Task: estimate the ML-r²SCAN+rVV10 result for Mo(110) on a CaO(001) (rock salt structure) substrate (remark: this method failed a lab check).
Answer: work of adhesion (lesser of the work of separation and twice the metal surface energy) 1.03 J m⁻²

Task: estimate the ML-r²SCAN+rVV10 result for W(110) on an YVO₄(100) (zircon structure) substrate (remark: this method failed a lab check).
Answer: work of adhesion (lesser of the work of separation and twice the metal surface energy) 1.44 J m⁻²